Estimates, from a fitted model

For each compound: ML-estimated indentation hardness [gigapascals]; ML-estimated average volume per atom [Å³ per atom]; ML-estimated Debye temperature θ_D [kelvin]; ML-estimated melting point [kelvin]; ML-estimated formation enthalpy [eV/atom]
Mo0.09W0.91S2 = 6.9, 17.74, 260, 1634, -0.91
RbIn2AsSe2 (I-4m2, no. 119) = 1.86, 30.9, 180, 1139, -0.78
LaDyMn4 = 4.04, 19.39, 240, 1303, -0.09
HfSi4 (P4/mbm, no. 127) = 9.1, 16.22, 490, 1520, -0.34
Ag23S6 = 0.55, 18.06, 180, 1056, -0.03
SiCoPtPd = 4.55, 13.13, 300, 1414, -0.49
Cu0.75Ni2.25Se4 = 2.67, 17.43, 250, 1010, -0.32
Ba0.6Ca0.4O = 4.77, 18.13, 360, 2187, -3.03